{"formula": "PdHf2Si2", "sg": "No. 127", "xc": "ML-r2SCAN", "mean interband ε″ (800–2500 nm)": 27}
{"formula": "AuZn3MgLi3O4", "sg": "No. 6", "xc": "ML-r2SCAN", "mean interband ε″ (800–2500 nm)": 7}
{"formula": "PbAl4Yb2La5Ca", "sg": "No. 123", "xc": "ML-r2SCAN", "mean interband ε″ (800–2500 nm)": 38}
{"formula": "Zr3YC2Sb2", "sg": "P3m1", "xc": "ML-r2SCAN", "mean interband ε″ (800–2500 nm)": 28}
{"formula": "Nb2V3As", "sg": "P-3m1", "xc": "ML-r2SCAN", "mean interband ε″ (800–2500 nm)": 55}
{"formula": "Sn3La8SbTe4", "sg": "No. 166", "xc": "ML-r²SCAN+rVV10", "mean interband ε″ (800–2500 nm)": 8}
{"formula": "AlMg11Ba", "sg": "No. 12", "xc": "ML-r2SCAN", "mean interband ε″ (800–2500 nm)": 67}
{"formula": "Mg3Fe4", "sg": "No. 139", "xc": "ML-r2SCAN", "mean interband ε″ (800–2500 nm)": 34}
{"formula": "Na2Si12H3RhW6", "sg": "No. 164", "xc": "ML-r2SCAN", "mean interband ε″ (800–2500 nm)": 13}
{"formula": "Nb5Ti5Si2", "sg": "No. 12", "xc": "ML-r2SCAN", "mean interband ε″ (800–2500 nm)": 57}
{"formula": "Y3MnNi3Ge6", "sg": "Amm2", "xc": "ML-r2SCAN", "mean interband ε″ (800–2500 nm)": 32}
{"formula": "BaZn3In3Ga3Sn3", "sg": "Pmm2", "xc": "ML-r2SCAN", "mean interband ε″ (800–2500 nm)": 76}